ML estimates for known or invented materials (not simulated directly):

Calculations on Sb7H5ClN4 (P-1, #2) with ML-r2SCAN+rVV10 yield an average electron effective mass of 0.58 m_e.